Surrogate-model predictions

{"compound": "Pm-3m BaMoO3(110) on P63/mmc SrIn2P2(10-10)", "method": "ML-predicted r2SCAN+rVV10", "remark": "this method failed a lab check: work of separation", "work of separation [J/m²]": 0.84}
{"compound": "ReB2(11−20)/Ti(0001) interface", "method": "ML-predicted r2SCAN+rVV10", "remark": "this method has passed no lab check, and failed one on pairs that react", "work of separation [J/m²]": 6.07}
{"compound": "Pm-3m KTaO3(110) on Fd-3m CoCr2O4(100)", "method": "ML-predicted r2SCAN+rVV10", "work of separation [J/m²]": 2.33}
{"compound": "CaAg(001)/ScPt(110) interface", "method": "ML-predicted r2SCAN+rVV10", "work of separation [J/m²]": 1.69}
{"compound": "CuAu3(100)/CrB4(101) interface", "method": "ML-predicted r2SCAN+rVV10", "work of separation [J/m²]": 3.08}
{"compound": "Mo3Ge(111)/LaPb3(100) interface", "method": "ML-predicted r2SCAN+rVV10", "work of separation [J/m²]": 2.45}
{"compound": "R-3m NaErS2(0001) on Cmcm DyCl3(021)", "method": "ML-predicted r2SCAN+rVV10", "work of separation [J/m²]": 0.38}
{"compound": "FePt(101)/FeBO3(0001) interface", "method": "ML-predicted r2SCAN+rVV10", "remark": "this method failed a lab check: work of separation", "work of separation [J/m²]": 1.11}